Machine-learning estimates for known or invented materials:

silicon-arsenic-selenium glass (15 at.% Si, 12 at.% As and 73 at.% Se); ML-DFT-HSE06 (remark: a learned potential made the glass); estimated band gap excluding tail states 2.48 eV
Mg₁₆.₂Si₁₅.₃Y₉.₂Al₃.₁O₃₈.₉N₁₇.₅ glass; an ML model of a learned potential; mass density (ρ) 3.48 g/cm3
amorphous Si62Ta26Sc12 oxynitride with 9% N; ML-DFT-r2SCAN (remark: a learned potential made the glass); ΔEf -2.80 eV per atom
tantalum-magnesium-nitrogen glass (47 at.% Ta, 41 at.% Mg and 12 at.% N, 2.293 g/cc); ML-r2SCAN+rVV10 (remark: a learned potential made the glass); Young's modulus 104 GPa
Fm3̄m RbCl(100)/Fm3̄m CeO₂(110) junction; ML-r2SCAN+rVV10 (remark: this method failed a lab check); work of separation 0.50 J m-2
β-AlGaO₃–β-Al₀.₇₅In₀.₂₅GaO₃ heterointerface on a (010) β-Al₀.₂₅Ga₁.₇₅O₃ substrate; an ML model of a dielectric-dependent hybrid + spin-orbit coupling (remark: this method failed a lab check); conduction band discontinuity ΔEc (positive if higher in β-Al₀.₇₅In₀.₂₅GaO₃) -0.60 eV
CuZn(110) on a ZrO₂(001) (tetragonal zirconia structure) substrate; ML-r2SCAN+rVV10 (remark: this method failed a lab check); work of separation 0.77 J m-2
C12H12F4O8Zn (P-1); ML-r2SCAN and r2SCAN+rVV10; high-frequency relative permittivity 2.55
cubic IrSb₂(210) surface (Pa3̄); ML-r2SCAN+rVV10; surface energy σ 1.23 J m-2
amorphous Hf60Zr40 oxynitride with 36% N; ML-DFT-r2SCAN (remark: a learned potential made the glass); zero-frequency dielectric constant 25.6
Tm5Sb3 (P63/mcm); ML-r2SCAN+rVV10; compression modulus 78 GPa
Al₁₈.₂Ti₁₃.₆Hf₉.₅O₂₉.₄N₂₉.₄ glass; ML-DFT-r2SCAN (remark: a learned potential made the glass); zero-frequency dielectric constant 20.0
Ta₃Sn/O-terminated diamond(110) Schottky junction; ML-r2SCAN with HSE06 band edges (remark: this method failed a lab check); electron injection barrier 3.40 eV
hexagonal gallium nitride (GaN) (P6₃mc), interstitial nitrogen; ML-DFT-HSE06 (remark: further charges may be stable); ε(+/0) − Ev 2.00 eV
monoclinic MoSc₂O₆ (Pc), oxygen diffusion via vacancies, ion charge: -2, path: the easiest; ML-r2SCAN on a learned potential's paths; migration energy 0.88 eV
Si-doped MgO glass (6 cation % Si); ML-DFT-r2SCAN (remark: a learned potential made the glass); zero-frequency dielectric constant 9.6